Crystal & Space group & Functional & Result \\
\hline
SrPdPt2Ga4 & R-3m & ML-DFT-r2SCAN & interband ε2 (1 eV) 30 \\
triclinic C$_{19}$H$_{20}$In$_4$ & P1, triclinic & ML-r²SCAN+rVV10 & estimated least direct gap slope with log volume 1.2 eV \\